Estimates from a network trained on simulations for materials that may not exist:

With ML-r2SCAN+rVV10, we obtain for C6F6N4 (space group P21/c, monoclinic) an electron band mass of 4.2 m_0.
With ML-HSE06 with spin-orbit coupling where it matters, over all directions, we obtain for ordered Ga4GeSb2Te0.5Se0.5 (space group Amm2, orthorhombic) an electron band mass of 0.085 m_0.